Estimates, from a fitted model

Columns: ML-estimated hardness [gigapascals]; ML-estimated volume per atom [Å^3]; ML-estimated Young's modulus [GPa]; ML-estimated thermal conductivity [W/(m K)]; ML-estimated polycrystalline bulk modulus [GPa]
Ta₄Co₄Si₇: 14.1, 13.08, 325, 8.9, 219
Cu₅Au₈: 2.02, 15.07, 99, 205, 166
GaBMo: 8.7, 11.91, 325, 27.3, 223
Cu7.76Na0.24GeSe6: 2.08, 18.69, 59, 0.81, 64
Zr₈Co₁₁Sn₆: 10.0, 16.24, 197, 13.9, 146
NdAl3B: 5.9, 17.44, 148, 25.6, 95
Ni2CS: 6.3, 11.32, 144, 16.6, 149
YNbGa₄: 4.86, 17.94, 176, 22.9, 105
Sm4Nb3Tl2In: 3.04, 24.7, 97, 6.2, 75
Ti₀.₈₃W₀.₁₇C: 32.8, 10.33, 495, 29.5, 264
Mn0.98Pt0.02: 6.0, 12.44, 183, 5.6, 127
Cd₃Sb₄O₆F₆: 2.42, 15.49, 61, 1.30, 64
Sn3P2O3: 3.24, 19.19, 60, 4.55, 31.4
Ga₂Fe₃Si₃: 7.8, 12.76, 239, 5.9, 149
CrCoNiFeCu (Fm-3m, No. 225): 1.85, 11.75, 193, 22.2, 149
GdAs6: 3.25, 22.9, 74, 1.89, 54
La₂Zn₃Pb₆: 1.76, 26.6, 63, 12.6, 57
ErPS: 4.84, 19.08, 141, 3.33, 101
AlFeB: 9.0, 9.99, 269, 16.3, 169
Ti0.85V0.15O2 (P21/c): 8.6, 10.49, 235, 3.41, 197
In₂H₃Cl₉: 0.71, 23.6, 14.8, 1.20, 10.3
Sc₂Ir₄Rh₂O: 6.8, 14.10, 289, 21.3, 250
GaNi₃O₆: 12.6, 9.55, 177, 5.7, 190
K5SiAs3: 1.58, 31.1, 23.5, 0.95, 19.7